Surrogate-model predictions

Pm3̄m TmTl(111) on top of P6₃/mmc Hf₃Al₃C₅(0001) by ML-predicted r2SCAN+rVV10 => separation work 2.54 J m-2
C2/c Nb₂O₅(100) on top of P3̄m1 Ba₅Ta₄O₁₅(0001) by ML-predicted r2SCAN+rVV10 => separation work 0.59 J m-2
I4̄2d SiO₂(001) on top of C2/c LiTa₃O₈(010) by ML-predicted r2SCAN+rVV10 => separation work 2.01 J m-2
Fm3̄m CaS(100) on top of R3̄m AgScO₂(0001) by ML-predicted r2SCAN+rVV10 => separation work 1.27 J m-2
Pm3̄m HfRu(110) on top of Pnma LaGaO₃(100) by ML-predicted r2SCAN+rVV10 (remark: this method failed a lab check: work of separation) => separation work 2.77 J m-2
Pm3̄m SmRh(111) on top of P4₂/mnm MoO₂(100) by ML-predicted r2SCAN+rVV10 => separation work 2.61 J m-2
Rh(111)–Nb₂C(011̄2) (anti-CdI2 structure) interface by ML-predicted r2SCAN+rVV10 (remark: this method has passed no lab check, and failed one on pairs that react) => ideal work of separation (W_sep) 4.47 J m-2
P3̄m1 PtSe₂(0001) on top of I4₁/amd Sn(110) by ML-predicted r2SCAN+rVV10 => separation work 0.53 J m-2
P-4m2 AlGaAs2(001) [zincblende (100)] on Fm-3m KF(100) by ML-predicted r2SCAN+rVV10 => separation work 0.36 J m-2
I4/mmm Hf₃Te₂(001) on top of Pm3̄m ScPt₃(100) by ML-predicted r2SCAN+rVV10 => separation work 1.42 J m-2
Im3̄m Fe(111) on top of Fd3̄m PrMg₂(111) by ML-predicted r2SCAN+rVV10 => separation work 3.08 J m-2
Fm3̄m Cu(110) on top of Pm3̄n W(100) by ML-predicted r2SCAN+rVV10 => separation work 4.48 J m-2
Fm-3m Al(110) on I4/mmm Sr3Ti2O7(001) by ML-predicted r2SCAN+rVV10 (remark: this method failed a lab check: work of separation) => separation work 1.13 J m-2
Cmcm ZrGe₂(021) on top of Pm3̄m ZrRh₃(110) by ML-predicted r2SCAN+rVV10 => separation work 3.77 J m-2
Nb(110)–PtSi(111) (MnP structure) interface by ML-predicted r2SCAN+rVV10 (remark: this method has passed no lab check, and failed one on pairs that react) => ideal work of separation (W_sep) 3.85 J m-2
P63/mmc Ti2InN(0001) on R-3m Ti8C5(01-15) by ML-predicted r2SCAN+rVV10 => separation work 4.04 J m-2